# Learned estimates of DFT results for known or invented materials (not simulated directly)

With ML-r2SCAN+rVV10 with HSE06 band edges, we obtain for PtO2(110) (Pnnm) contacted by CuAl2(101) (I4/mcm) (remark: this method failed a lab check) a Schottky barrier to the conduction band of 0.87 eV.

Calculations on a Na monovacancy (V_Na) in AgAs2Na [Pna21] (growth conditions giving the lowest defect formation energy) with ML-r2SCAN with HSE06 band edges (remark: further charges may be stable) yield a defect formation energy at mid-gap of 0.34 eV.

With ML-HSE06, we obtain for Bi2CeCu5O7Sr3Te2 [P1] an estimated band-gap energy of 0.51 eV.

Calculations on Hg4Te3Se [P-43m] with ML-HSE06 yield an estimated band-gap energy of 0.00 eV.